Rough figures, taken from calculations and perturbed at random

formula & space group & system & functional & remark & binding energy (positive if they attract) (Fermi level at the valence band's top) [eV] \\
\hline
wurtzite aluminum nitride & - & v$_{\mathrm{Al}}$-H$_{\mathrm{i}}$ associate & approximate DFT-HSE06 & v_Al can rearrange into a lower defect & 1.57 \\
zinc-blende SiGe & F-43m & As on Si's site next to interstitial F, an ordered alloy & approximate DFT-HSE06 & As_Si–F_i(+2) can rearrange into a lower defect; F_i(+1) can rearrange into a lower defect; F_i can rearrange into a lower defect & -0.33 \\